Surrogate-model predictions

Crystal	Theory	Remark	Ideal work of separation [J m⁻²]
Cd(101̄0)/InSe(0001) [P6₃/mmc] interface	ML-predicted r2SCAN+rVV10	this method failed a lab check: work of separation	0.34
SrAg₅(101̄0)/V₂AlC(101̄0) interface	ML-predicted r2SCAN+rVV10	-	1.48
Ni(111) on Ga2O3(11−20) (corundum structure)	ML-predicted r2SCAN+rVV10	this method failed a lab check: a work of adhesion's change between two substrates	1.59
MoP(101̄1)/Sc₃InN(111) interface	ML-predicted r2SCAN+rVV10	-	3.47
TiAl(101)–N-terminated Ti₃AlN(001) interface	ML-predicted r2SCAN+rVV10	this method has passed no lab check, and failed one on pairs that react	3.07
TaAs(103)/AgYTe₂(100) interface	ML-predicted r2SCAN+rVV10	this method failed a lab check: work of separation	0.63
Sc(0001)–Ni₂Si(101) interface	ML-predicted r2SCAN+rVV10	this method has passed no lab check, and failed one on pairs that react	4.01
Cd(0001) on MoSi2(101) (molybdenum disilicide structure)	ML-predicted r2SCAN+rVV10	this method has passed no lab check, and failed one on pairs that react	1.5
PtSi(011)/CrSb(0001) interface	ML-predicted r2SCAN+rVV10	-	1.99
LaS(100)/ThNi₂(0001) interface	ML-predicted r2SCAN+rVV10	-	2.16
δ-NbN(100)/RbHoSe₂(101̄4) interface	ML-predicted r2SCAN+rVV10	this method failed a lab check: work of separation	0.83
P-3m1 Nd2O2Se(0001) on P63mc ZnS(0001)A [4H polytype]	ML-predicted r2SCAN+rVV10	-	0.6
In(101)/Ac(111) interface	ML-predicted r2SCAN+rVV10	-	1.83
P213 RhSi(111) on I41md NbP(001)	ML-predicted r2SCAN+rVV10	-	4.5
Pm-3m YAg(110) on Pm-3n W(100)	ML-predicted r2SCAN+rVV10	-	3.52
Fm-3m Pt(111) on I4/mmm TaNi2(001)	ML-predicted r2SCAN+rVV10	-	4.62
Cmcm ScGe(111) on F-43m ZnS(100)	ML-predicted r2SCAN+rVV10	this method failed a lab check: work of separation	1.02
hexagonal NbN(101̄1)/BaTe₃(101) interface	ML-predicted r2SCAN+rVV10	this method failed a lab check: work of separation	2.54
CuPd(110)–Si-terminated Mo₃Si(110) interface	ML-predicted r2SCAN+rVV10	this method has passed no lab check, and failed one on pairs that react	3.8
Ir(100)/ZrGe₂(010) interface	ML-predicted r2SCAN+rVV10	-	5.67
P21/c As2Se3(010) on Fm-3m GeTe(110)	ML-predicted r2SCAN+rVV10	-	0.38
NbAs(001)/ZrB₂(101̄1) interface	ML-predicted r2SCAN+rVV10	-	4.08
Fm-3m Pd(100) on P4/nmm AgLaOS(102)	ML-predicted r2SCAN+rVV10	this method failed a lab check: work of separation	1.86
LaNi₂(100)/Ti₃SiC₂(0001) interface	ML-predicted r2SCAN+rVV10	-	3.84
Pm-3m YbIn(100) on Fm-3m Xe(100)	ML-predicted r2SCAN+rVV10	this method failed a lab check: work of separation	0.19
TiN(001) on MoO2(010) (tugarinovite structure)	ML-predicted r2SCAN+rVV10	this method has passed no lab check, and failed one on pairs that react	1.71
BaAg₂(011)/V₆Si₅(110) interface	ML-predicted r2SCAN+rVV10	-	1.72
Pd(001)–Zr-terminated SrZrO₃(101) interface	ML-predicted r2SCAN+rVV10	this method failed a lab check: a work of adhesion's change between two substrates	1.5
F-43m TiCoSb(110) on Fm-3m BaS(100)	ML-predicted r2SCAN+rVV10	-	0.82
Zn(0001)–N-terminated Ta₂N(112̄1) interface	ML-predicted r2SCAN+rVV10	this method has passed no lab check, and failed one on pairs that react	1.36
Fm-3m KH(100) on Cmcm AgCuS(010)	ML-predicted r2SCAN+rVV10	-	0.3
AlB₂(101̄2)/PbS(111) interface	ML-predicted r2SCAN+rVV10	this method failed a lab check: work of separation	0.63